ML estimates for possibly hypothetical materials (not calculations)

[ML-r²SCAN] Ag5Cu2Ge2 (P-1): ρ0 × λ = 15.7 ×10⁻¹⁶ Ω m²